Surrogate-model predictions for known or invented materials (not calculations):

At the ML-DFT (r2SCAN) level, HfW7N12 in P-31m shows an estimated band gap of 0.00 eV.
According to ML-r2SCAN+rVV10, Ag2CeCs2S4 in C2/m has a mean electron mass of 29 electron masses.